BaCu2 in P6/mmm by ML-PBEsol with spin–orbit coupling -> phonon-limited resistivity at 300 K 15.7 μΩ cm
In<sub>14</sub>CuTe in Amm2 by ML-r2SCAN -> phonon-limited resistivity at 300 K 41.7 μΩ cm
Y<sub>12</sub>Al<sub>7</sub>P in I4/mcm by ML-PBEsol with spin–orbit coupling -> phonon-limited resistivity at 300 K 194 μΩ cm
LaCd2 in Imma by ML-r2SCAN -> phonon-limited resistivity at 300 K 72 μΩ cm
Cr<sub>21</sub>Fe<sub>3</sub>Cu<sub>6</sub>Ni<sub>5</sub>Pt<sub>3</sub> in P-43n by ML-PBEsol -> phonon-limited resistivity at 300 K 115 μΩ cm
Zn<sub>5</sub>InSn in P2<sub>1</sub>/m by ML-r2SCAN -> phonon-limited resistivity at 300 K 13.9 μΩ cm
Mn3Pd2Al2 in C2/m by ML-PBEsol -> phonon-limited resistivity at 300 K 47 μΩ cm
Ta4AgGe in R3 by ML-r2SCAN -> phonon-limited resistivity at 300 K 108 μΩ cm
V<sub>2</sub>Au in I4/mcm by ML-r2SCAN -> phonon-limited resistivity at 300 K 90 μΩ cm
BiTh<sub>2</sub>Te<sub>3</sub> in P-4m2 by ML-PBEsol with spin–orbit coupling -> phonon-limited resistivity at 300 K 35.7 μΩ cm
Tb<sub>4</sub>Mg<sub>2</sub>CdBRh<sub>3</sub> in I-4m2 by ML-PBEsol -> phonon-limited resistivity at 300 K 61 μΩ cm
Dy<sub>2</sub>BeCu in P2<sub>1</sub>/m by ML-r2SCAN -> phonon-limited resistivity at 300 K 73 μΩ cm
HoCs<sub>2</sub>Si in Pnma by ML-r2SCAN -> phonon-limited resistivity at 300 K 119 μΩ cm
V3Cr2Pd in P4/mmm by ML-r2SCAN -> phonon-limited resistivity at 300 K 35.2 μΩ cm
In5AgSi in P4/mmm by ML-PBEsol with spin–orbit coupling -> phonon-limited resistivity at 300 K 16.6 μΩ cm
Ni<sub>3</sub>Cu in Pmm2 by ML-PBEsol -> phonon-limited resistivity at 300 K 2.96 μΩ cm